These calculated values have been blurred a little, so none is exact.

The short answer is that the approximate HSE06 metastable trap depth E$_{c}$ − E$_{t}$ (−/0) for C on O's site next to C on O's site in beta-Ga2O3 (C2/m) is 0.7 eV.
Within the approximate HSE06 approximation, the relative energy E$_{rel}$ on an interior Si lattice site (main interface site taken as zero) for Sn in place of Si at the interface of GaP on Si(001) (1.69×10¹⁴ per cm²) takes the value about 0.04 eV.
At the approximate HSE06 level, the trap level E$_{t}$ − E$_{v}$ (0/+) for the C$_{N}$-Si$_{Ga}$ associate in GaN is about 0.1 eV.
Applied to Sb for Si in plane 1 (site 2, with 1 Ti and 4 Si as neighbours) at a contact of amorphous Ti0.50Si0.50 on Si, wide sample 9, approximate r²SCAN (VASP, unrelaxed) gives the segregation energy relative to the bulk as -0.4 eV.
System: the Mg$_{Si}$-P$_{C}$ associate in 4H-SiC; functional: approximate HSE06; binding energy (energy released on pairing) for neutral pair from neutral constituents: about 2.88 eV.
We report the approximate r²SCAN+rVV10 ideal work of separation (unrelaxed) for the Pd (111)/ML phosphorene junction as 3.17 J/m2.
The table lists the approximate HSE06 ΔE$_{seg}$ (AlN bulk → interface) for the Si-for-Al or Si-for-Ga substitution at the heterointerface of AlN on (0001)-oriented GaN (2.85·10¹⁴ at./cm²) as -0.48 eV.
For the work of separation W$_{sep}$ without relaxation of the Sr$_{3}$Co–amorphous Al$_{2}$O$_{3}$ interface (remark: a learned potential made the glass), approximate r2SCAN yields 2.71 J/m2.
The approximate r2SCAN value of the segregation energy from bulk Si for B substituting for Ge or Si at the Ge/Si(110) heterointerface (1.59·10¹⁴ at./cm²) is -0.42 eV.
Method: approximate HSE06; property: energy change on moving the impurity from the interior of In$_{0.5}$Ga$_{0.5}$P to the interior of In$_{0.5}$Al$_{0.5}$P; structure: substitutional Be on the Al, Ga or In site at the In$_{0.5}$Al$_{0.5}$P/In$_{0.5}$Ga$_{0.5}$P(001) heterointerface (1.55·10¹⁴ at./cm²); value: about 0.15 eV.
The approximate r2SCAN functional places the work of separation W$_{sep}$ without relaxation for the crystalline Ir–amorphous HfSiO$_{4}$ interface, interfacial oxygen 7 nm⁻² (remark: a learned potential made the glass) at about 0.50 J/m2.
